C6H16I2N2Ru (No. 15) by ML-r2SCAN+rVV10 => conduction-band effective mass 4.0 m0